Please note that all values here are machine-learned estimates of the indicated method's results, not actual calculations or measurements. Some random noise has been added.

We consider Ti₅Si₃ on Ge(001) with one niobium atom in an interstitial position at the interface (remark: an idealized interface), for which the estimated DFT-r2SCAN dopant segregation energy is -2.79 eV.
Estimated DFT-r2SCAN | a single nitrogen interstitial at the boundary between SiGe(001) and a film of Ir₂Si (remark: an idealized interface) | interfacial segregation energy (energy at the preferred interface site, taking the semiconductor interior as zero) | -1.93 eV
The estimated DFT-r2SCAN number for the best-site segregation energy of Al on Si(110) with the N_i defect at the interface (remark: an idealized interface) is about -1.97 eV.
If you need the minimum segregation energy (interface minus semiconductor interior, at the most favourable site) for phosphorus at a site normally held by Si at the SiGe(001) face beneath a layer of NiGe (MnP type) (remark: an idealized interface), estimated DFT-r2SCAN gives -1.09 eV.
In the case of substitutional antimony at the Si(111) face beneath a layer of WC (WC type) (remark: an idealized interface), the bulk-to-interface segregation energy from estimated DFT-r2SCAN is about -0.7 eV.
We consider one platinum atom in an interstitial position placed at the Pt (fcc)-on-Si(110) interface (remark: an idealized interface), for which the estimated DFT-r2SCAN segregation energy (best interface site versus semiconductor bulk, negative values favour pile-up) is -2.04 eV.
As for an interface between TiAl₂ and Si(001) containing interstitial nitrogen (remark: an idealized interface), the segregation energy per atom (most stable interface position minus a position inside the semiconductor) with estimated DFT-r2SCAN comes out at -2.91 eV.
Next is the nitrogen interstitial at the interface of Hf₅Ge₃ on Si(111) (remark: an idealized interface), where estimated DFT-r2SCAN puts the segregation energy (minimum dopant energy over interface sites minus its energy within the semiconductor) at -3.5 eV.
The estimated DFT-r2SCAN value of the solute segregation energy (energy with the dopant at its preferred interface site less that with it in the semiconductor) for a single lithium interstitial at the boundary between Si(111) and a film of Zr₅Si₃ (remark: an idealized interface) is -0.73 eV.
In the case of a substitutional tin atom at the interface between Zr₅Ge₃ and Si(001) (remark: an idealized interface), the dopant segregation energy (positive if the dopant prefers the semiconductor interior to every interface site) from estimated DFT-r2SCAN is -0.4 eV.
In this work, the minimum segregation energy (interface minus semiconductor interior, at the most favourable site) for antimony on a host lattice site located at the Si(111)/Zr₅Si₃ boundary (remark: an idealized interface) at the estimated DFT-r2SCAN level is -0.13 eV.
For a single fluorine interstitial at the boundary between Ge(111) and a film of Gd₅Si₃ (relaxed from COD 1533596) (remark: an idealized interface), we find the estimated DFT-r2SCAN interface segregation energy (lowest-energy interface site minus semiconductor bulk site) to be about -3.2 eV.
The estimated DFT-r2SCAN prediction for the interface segregation energy (referenced to the dopant inside the semiconductor, negative if the best interface site attracts it) of a substitutional bismuth atom at the interface that Ge(001) forms with Lu₅Si₃ (remark: an idealized interface) is -1.3 eV.
With the estimated DFT-r2SCAN functional, the minimum segregation energy (interface minus semiconductor interior, at the most favourable site) for an extra niobium atom between lattice sites at the interface of ErSb (rock salt) on Si(110) (remark: an idealized interface) works out to -1.6 eV.
If you need the interface segregation energy (referenced to the dopant inside the semiconductor, negative if the best interface site attracts it) for an interstitial zinc atom at the junction of Zr₃In and Si(001) (remark: an idealized interface), estimated DFT-r2SCAN gives -2.24 eV.
Here the dopant segregation energy (positive if the dopant prefers the semiconductor interior to every interface site) for a substitutional phosphorus atom where TiGe₂ meets SiGe(001) (remark: an idealized interface) is given by estimated DFT-r2SCAN as about -1.18 eV.
Estimated DFT-r2SCAN puts the segregation energy for a single germanium atom replacing Si at the junction of TaRu (relaxed from COD 1523017) and Si(111) (remark: an idealized interface) at about -0.09 eV.
Note that the estimated DFT-r2SCAN segregation energy (best interface site versus semiconductor bulk, negative values favour pile-up) for indium on the Si sublattice at the junction of Yb and Si(111) (remark: an idealized interface) is -0.8 eV.
